Crystal, Space group, Theory, Maximum plasma energy ħω_p [eV]
Co3Bi2Si, P1, ML-r²SCAN, 2.51
Ba3La3Mn4Si4Ge3As3, P-4m2, ML-r²SCAN, 1.87
Sc2CoRu3, Cmmm, ML-r²SCAN, 5.26
Ti12Co3Ir9Pt8, C2, ML-r²SCAN, 2.78
Ba5Pt4, C2/m, ML-r²SCAN, 2.59
LaCu2, P6/mmm, ML-r²SCAN, 5.39
LaAg8Al4, I4/mmm, ML-r²SCAN, 4.80
LiMn2, I4/mmm, ML-r²SCAN, 3.23